Crystal & Symmetry & Method & Predicted band gap [eV] \\
\hline
MnInSiO5 & Pnnm & ML-r²SCAN+U & 2.16 \\